# Estimates from a network trained on simulations for real and hypothetical materials (not simulated directly)

When LiInGe2Se6 [Cc] is calculated with ML-HSEsol, the ε(0) is 9.

When H at an interstitial site in mercury sulfide (HgS) [P3_121] is calculated with an ML model of the study of a defect (r2SCAN+rVV10, against HSE06's band edges) (remark: further charges may be stable), the defect formation energy (DFE) with E_F at the center of the band gap, under defect-favoring growth conditions is 1.0 eV.

We ran an ML model of a dielectric-dependent hybrid + spin-orbit coupling on β-Al0.5In0.5GaO3/β-Ga2O3 on β-Al0.75In0.5Ga0.75O3(010) (remark: this method failed a lab check) and found that its valence-band edge of β-Al0.5In0.5GaO3 above that of β-Ga2O3 is 0.2 eV.

We ran ML-HSEsol on MgHg4Se5 [I-4] and found that its estimated band gap is 0.5 eV.

When Ni2ZrO4 [P1] is calculated with ML-DD-r2SCANH with spin-orbit coupling, the estimated band gap is 4.3 eV.

When Mn4SiO7 [P6_3] is calculated with ML-r2SCAN+U, the estimated band gap is 1.3 eV.

When a neutral missing Ga atom in intermetallic Nb3Ir4Ga [I4/mmm] (under gallium-rich conditions) is calculated with ML-r2SCAN+rVV10, the energy of formation is 2.3 eV.

We ran ML-DFT-r2SCAN on BaMoON2 [C222_1] (at T = 300 K) and found that its isotopically pure lattice thermal conductivity is 4 W/m·K.